For comparison, Fe2CoB2 has an ML-estimated polycrystalline shear modulus of 115 GPa.